Formula  Symmetry  Functional  650 nm reflectance [%]
BaAu$_2$In  Fm$\bar{3}$m  ML-DFT (r2SCAN)  74.5
Y$_2$TaAg  Pmmm  ML-DFT (r2SCAN)  57.6
Rh$_7$Te  Fm$\bar{3}$m  ML-DFT (r2SCAN)  75.1
Sc3Pd2RhIn3  P-62m  ML-DFT (r2SCAN)  51.0
Sr2Cu3Ga6  P-62m  ML-DFT (r2SCAN)  64.4
Ge$_{24}$Te$_2$S  I4/mmm  ML-DFT (r2SCAN)  44.9
Ca$_8$RuAg$_2$  Cm  ML-DFT (r2SCAN)  63.1
Ca3Pd2Zn2As4  P-3m1  ML-DFT (r2SCAN)  31.4
Hf$_4$CuSi$_2$Ni$_9$Pt  P31m  ML-DFT (r2SCAN)  54.7
LaMg2Au2Ga2  R-3m  ML-DFT (r2SCAN)  46.7
Ba$_5$PdIn$_4$  P4/mmm  ML-DFT (r2SCAN)  57.7
Ni$_3$SnB  Pm$\bar{3}$m  ML-DFT (r2SCAN)  52.3